Machine-learned estimates follow: all values approximate what the named method would give, and none is a calculation or measurement. Some random noise has been added.

ML-predicted r2SCAN puts the work of separation for the Cu(001)-on-calcite-type MgCO3(10-14) interface carrying F at 9.9 atoms per nm² (remark: not checked against measurements) at 0.3 J/m².
The ML-predicted r2SCAN+rVV10 number for the work of separation of the Rh(111)-on-LiTaO3(10-10) (lithium niobate structure) interface carrying B at a coverage of 1/3 ML (remark: this method failed a lab check: a work of adhesion's change between two substrates) is 2.42 J/m².
[ML-predicted r2SCAN] The relaxed film-substrate work of separation for rhombohedral oxyfluoride-type YOF(0001) coated with Ta(110), with C at a coverage of 1/2 ML at the boundary (remark: not checked against measurements) is 0.6 J/m².
Question: For Zn(0001) bonded to W-ended tungsten carbide-type WC(0001) with H at 7.8 atoms per nm² in between (remark: this method has passed no lab check, and failed one on pairs that react), what is the impurity-modified work of separation in ML-predicted r2SCAN+rVV10? Answer: about 1.8 J/m².
[ML-predicted r2SCAN+rVV10] The separation energy per unit area (after relaxation, impurity kept on the side that minimizes the energy) for Mo(110) deposited over 3.3 atoms of Mg per square nanometre on TiO2-ended SrTiO3(001) (cubic perovskite structure) (remark: this method failed a lab check: a work of adhesion's change between two substrates) is 1.64 J/m².
Note on Li2O(111) (antifluorite structure) covered first with S at 1.33 monolayer coverage and then with Sn(100) (remark: not checked against measurements): relaxed work of separation (cost per unit area of detaching the film, with the impurity on the more favourable face) with ML-predicted r2SCAN is 0.2 J/m2.
For reference, the ML-predicted r2SCAN+rVV10 relaxed separation work for an interface holding Mg impurities at 6.0e14 cm⁻² between Ni(111) and MnP-type NiGe(210) (remark: this method has passed no lab check, and failed one on pairs that react) is 2.77 J/m2.
For the relaxed adhesion energy (work per area to split the interface, minimized over which surface keeps the impurity) for a film of Bi(0001) on Al-ended 211 MAX-type Nb2AlC(0001) with 1.0e15 H atoms per square centimetre at the interface (remark: not checked against measurements), the ML-predicted r2SCAN value is 0.37 J/m².
In this work, the relaxed separation energy per unit area for Ir(111) in contact with rhombohedral MoB2-type MoB2(10-14) across an interface containing S at a coverage of 0.42 ML (remark: this method has passed no lab check, and failed one on pairs that react) at the ML-predicted r2SCAN+rVV10 level is 1.2 J/m².
In the ML-predicted r2SCAN+rVV10 description of an overlayer of Sc(0001) on sinoite-type Si2N2O(110) with 4.0e14 O atoms per square centimetre at the buried interface (remark: this method failed its lab check), the work of separation after relaxation is 2.71 J/m2.
[ML-predicted r2SCAN+rVV10] The film-substrate work of separation (including relaxation, with the impurity remaining on the surface where it is more stable) for Ni(001) on TiN(001) (rock salt structure) with an amount of S equivalent to 3/4 ML between them (remark: this method has passed no lab check, and failed one on pairs that react) is 1.5 J/m2.
Q: What is the ML-predicted r2SCAN work of separation for CuZn(110) on ζ-Fe2N-type Mo2C(111) with H at a coverage of 1/3 ML where the two meet (remark: not checked against measurements)? A: 1.6 J/m2.
The work of adhesion (energy per area to part the interface into relaxed surfaces, leaving the impurity where the energy is lower) obtained with ML-predicted r2SCAN for Sn(100) bonded to α-cristobalite-type SiO2(111) with F at an areal density of 4.8 nm^-2 in between (remark: not checked against measurements) is about 0.4 J/m2.
With the ML-predicted r2SCAN+rVV10 functional, the impurity-modified work of separation for Fe(110) on Sn-ended 211 MAX-type Zr2SnC(0001) with a sheet density of 1.2e15 Mn atoms per cm² where the two meet (remark: this method has passed no lab check, and failed one on pairs that react) works out to 3.6 J/m².
